Estimates, from a fitted model

Columns: ML-estimated elastic constant C33 [GPa]; ML-estimated atomic volume Ω [Å³]
In₀.₄Ga₀.₆: 76, 22
Sr4RuO6: 223, 14.7
SrMg(CO3)2: 98, 11.3